AuIn₆ZnMg₆(111) surface (space group No. 65); ML-r²SCAN; adsorption energy of H by r2SCAN: 0.0 eV
PtRu7O16 (space group Immm), (010) surface; ML-RPBE; adsorption energy of C by RPBE: 3.1 eV
SnHfTe₄(010) surface (space group No. 36); an ML model of the study of adsorption in HSE06 (starting from r2SCAN's structures); adsorption energy of CO by HSE06: -0.2 eV
Ir₂SnZnAl₂Tb₄(101̄) surface (space group No. 2); ML-r²SCAN; adsorption energy of NH2 by r2SCAN: -1.4 eV
TiRuSi (space group P-62m), (10-10) surface; ML-r²SCAN; adsorption energy of O by r2SCAN: -2.7 eV
CrAlO₃(100) surface (space group No. 15); ML-RPBE; adsorption energy of O by RPBE: 2.5 eV
Zn₅Au₄(116) surface (space group No. 139); ML-r²SCAN; adsorption energy of O by r2SCAN: 0.4 eV
Sn₃Se₄(0001) surface (space group No. 166); ML-r²SCAN; adsorption energy of S by r2SCAN: 0.9 eV
Mn₄ScSi₂(110) surface (space group No. 136); ML-RPBE; adsorption energy of CO by RPBE: -1.7 eV
Zn₃Ga₄Nb(114) surface (space group No. 139); ML-RPBE; adsorption energy of N by RPBE: -0.3 eV
MgSiSbP(010) surface (space group No. 24); an ML model of the study of adsorption in HSE06 (starting from r2SCAN's structures); adsorption energy of O by HSE06: -0.4 eV
Ta2Fe3Al (space group P63/mmc), (11-20) surface; ML-RPBE; adsorption energy of O by RPBE: -1.9 eV
Y₃Ge₆MoIr₃(010) surface (space group No. 71); ML-RPBE; adsorption energy of O by RPBE: -1.0 eV
Ga₃Ti₄Hf₆N₅(001) surface (space group No. 47); an ML model of the study of adsorption in HSE06+D4 (starting from r2SCAN's structures); adsorption energy of S by HSE06+D4: -2.3 eV
GaAu₆Si(111̄) surface (space group No. 2); an ML model of the study of adsorption in HSE06+D4 (starting from r2SCAN+rVV10's structures); adsorption energy of CO by HSE06+D4: -0.5 eV
ZrHfAs(001) surface (space group No. 139); an ML model of the study of adsorption in HSE06+D4 (starting from r2SCAN's structures); adsorption energy of N2 by HSE06+D4: -0.7 eV
Nb₃LuN₂C₂(110) surface (space group No. 38); ML-RPBE; adsorption energy of N by RPBE: -0.7 eV
ZrRuSi (space group P-62m), (11-21) surface; ML-RPBE; adsorption energy of H by RPBE: -1.0 eV
La2CuPtO6 (space group P21/c), (100) surface; ML-RPBE; adsorption energy of CH3 by RPBE: 0.4 eV
ZrLa₃N₄(101) surface (space group No. 142); ML-RPBE; adsorption energy of N by RPBE: -0.6 eV
CdHgTe2 (space group I-42d), (110) surface; an ML model of the study of adsorption in HSE06 (starting from r2SCAN+rVV10's structures); adsorption energy of S by HSE06: 0.8 eV
Cu₃Ba₈Ge₃C₁₂(101̄4) surface (space group No. 160); an ML model of the study of adsorption in HSE06 (starting from r2SCAN's structures); adsorption energy of F by HSE06: -2.3 eV
iron monoaluminide(221) surface (space group No. 221); ML-RPBE; adsorption energy of CH3 by RPBE: 0.7 eV
Al₂GeSe(001) surface (space group No. 115); ML-r²SCAN; adsorption energy of O by r2SCAN: -0.8 eV
ThY₂CaTe₆(0001) surface (space group No. 162); ML-RPBE; adsorption energy of CO by RPBE: -0.2 eV
AuPt₃B(311) surface (space group No. 12); an ML model of the study of adsorption in HSE06 (starting from r2SCAN's structures); adsorption energy of H by HSE06: -0.6 eV
ZnTaNi₂(110) surface (space group No. 225); ML-r²SCAN; adsorption energy of NH3 by r2SCAN: -1.2 eV
CaCoIrP2 (space group I-4m2), (001) surface; an ML model of the study of adsorption in HSE06+D4 (starting from r2SCAN's structures); adsorption energy of CO by HSE06+D4: -1.2 eV
Ta₃Mg₅N₈(101̄4) surface (space group No. 166); ML-BEEF-vdW, on RPBE's structures; adsorption energy of N by BEEF-vdW: 0.8 eV
Ti₂SiO₆(012̄) surface (space group No. 2); an ML model of the study of adsorption in HSE06+D4 (starting from r2SCAN+rVV10's structures); adsorption energy of CO by HSE06+D4: -0.5 eV
Nb₂Hf₂C₃(112̄) surface (space group No. 12); ML-r²SCAN; adsorption energy of O by r2SCAN: -2.7 eV
Ti5NbC5 (space group Cm), (310) surface; ML-RPBE; adsorption energy of O by RPBE: -2.4 eV